Estimated by a model fitted to DFT

Task: estimate the ML-r2SCAN+rVV10 result for the interface between TiN(001) and orthorhombic perovskite-type CaTiO3(100) (remark: this method failed a lab check: a work of adhesion's change between two substrates).
Answer: ideal work of separation 1.3 J/m^2

Task: estimate the ML-r2SCAN+rVV10 result for a P6_3/mmc Os(0001)/Pnma GeS(100) stack (remark: this method failed a lab check: work of separation).
Answer: ideal work of separation 1.7 J/m^2

Q: What does ML-r2SCAN+rVV10 give for a Fm-3m Cu(111)/Pnma HfSi(001) stack?
A: The ideal work of separation is 2.9 J/m^2.

Q: What does ML-r2SCAN+rVV10 give for P-43n Ag3PO4(110) on I4/mcm SrS2(112)?
A: The ideal work of separation is 1.3 J/m^2.

Q: What does ML-r2SCAN+rVV10 give for a P6/mmm BaAg5(11-21)/Fd-3m ZrW2(110) stack?
A: The ideal work of separation is 2.7 J/m^2.

Q: What does ML-r2SCAN+rVV10 give for a P6_3/mmc Ti2AlC(0001)/P6/mmm TiB2(10-12) stack?
A: The ideal work of separation is 4.7 J/m^2.

Task: estimate the ML-r2SCAN+rVV10 result for a P6_3/mmc AlTi4N3(0001)/P6_3/mmc WSe2(0001) stack (remark: this method failed a lab check: work of separation).
Answer: ideal work of separation 1.7 J/m^2

Q: What does ML-r2SCAN+rVV10 give for a P-3m1 Pr2O3(0001)/P-1 Bi4O7(010) stack?
A: The ideal work of separation is 1.3 J/m^2.